1. TiRh2Ge2 (I4/mmm): ML-r2SCAN meta-GGA interband ε2 (0.75 eV) 41.0